Predictions of a model fitted to DFT (not simulated directly)

## Co$_5$Cu$_3$Si$_5$Pd$_3$ in I$\bar{4}$2m
ML-r2SCAN meta-GGA results
net magnetic moment μ: 0.001 μB per atom